Estimated by a model fitted to DFT

Compound; Functional; Remark; Result
barium metaplumbate (001)/tetragonal hafnium oxide (100); ML-predicted r2SCAN+rVV10; -; work of separation (WoS) 2.2 J/m²
dinickel germanide (100)/LaNi₂(100); ML-predicted r2SCAN+rVV10; -; work of separation (WoS) 3 J/m²
Ta-terminated tungsten carbide-structured tantalum nitride (0001) with an Al₃Sc(111) overlayer; ML-predicted r2SCAN+rVV10; this method has passed no lab check, and failed one on pairs that react; interfacial cleavage energy 4.3 J/m²
Pm-3m TmAu(110) on Pnma Cr3C2(001); ML-predicted r2SCAN+rVV10; -; work of separation (WoS) 3.2 J/m²
Pm-3n Mo3Si(110) on P4/mbm V3B2(201); ML-predicted r2SCAN+rVV10; -; work of separation (WoS) 5.1 J/m²
nickel nitride (10-11)/tungsten diselenide (0001); ML-predicted r2SCAN+rVV10; this method failed a lab check: work of separation; work of separation (WoS) 1.4 J/m²
titanium(0001)/zirconium monosilicide (010); ML-predicted r2SCAN+rVV10; -; work of separation (WoS) 4.3 J/m²
zirconium disilicide (021)/hexagonal cobalt(0001); ML-predicted r2SCAN+rVV10; -; work of separation (WoS) 3.5 J/m²
lithium chloride (001) with a sodium(110) overlayer; ML-predicted r2SCAN+rVV10; this method failed a lab check: a work of adhesion's change between two substrates; interfacial cleavage energy 0.3 J/m²
copper(II) sulfide (0001)/LaZn₅(0001); ML-predicted r2SCAN+rVV10; -; work of separation (WoS) 2.3 J/m²
Cd(0001) on ThO2(110) (fluorite structure); ML-predicted r2SCAN+rVV10; this method failed a lab check: a work of adhesion's change between two substrates; interfacial cleavage energy 0.7 J/m²
manganese(II) fluoride (101)/lanthanum borate (011); ML-predicted r2SCAN+rVV10; -; work of separation (WoS) 0.8 J/m²